Estimates for ideal, clean interfaces

## I41/a CaZnF4(001) on R-3m KPrO2(10-14)
ML-r2SCAN+rVV10 results
work of separation: 1.01 J m⁻²

## MoO2(010) (tugarinovite structure)/Ce(001) interface
ML-r2SCAN+rVV10 results
remark: this method has passed no lab check, and failed one on pairs that react
work of separation: 3.23 J m⁻²